Estimates, from a fitted model

Columns: ML-estimated volume per atom [Å³]; ML-estimated linear coefficient of thermal expansion [10⁻⁶/K]; ML-estimated shear modulus G [GPa]; ML-estimated highest zone-center phonon frequency [cm-1]
K2Cu2P2O7F2 | 13.51 15 25 1209
Co3H20C12N2Cl8O2 | 12.48 26 6.3 3185
C20Ba14N1.7Rh0.3 | 23.4 15 15 1856
La4.8Gd0.2Zn2Sn | 31.0 12 20 155
MnIr5 | 14.06 7.9 190 217
HfV2H4O9 | 11.54 12 25 2368
CeZnS2O | 18.50 12 36 554
ErTe3Pt | 27.3 13 24 177